cubic Cu3Sc3Sb4 (No. 220), vacancy on the antimony sublattice (V_{Sb}) | ML-HSE06 (remark: further charges may be stable) | (0/+1) donor level above the valence band 0.47 eV
ilmenite-structured MgTiO3(10−14) covered by Re(0001) | ML-r2SCAN+rVV10 with HSE06 band edges | n-SBH 1.12 eV
Si(111) covered by LuB2, with interfacial O | ML-r2SCAN with HSE06 band edges (remark: this method failed a lab check) | n-SBH 0.35 eV
orthorhombic Sc4AsS3(010) surface (No. 65) | ML-r2SCAN | CO adsorption energy (r2SCAN) -0.74 eV